Estimates, from a fitted model

ML-estimated forbidden gap [electron volts]:
Zn₃Mg₂Cl₂Te₄: 2.52
Sn₃N₃.₃P₀.₇: 1.72
zirconium titanium sulfide (Zr₀.₈₇Ti₀.₁₃S₃): 1.76
CdSn3I14: 2.02
NbKGeS₅: 1.79
niobium cobalt vanadium oxide (Nb₀.₀₁Co₀.₉₉V₂O₄): 1.37
As₄BaMg₅: 1.45
SrS0.7Se0.3: 3.98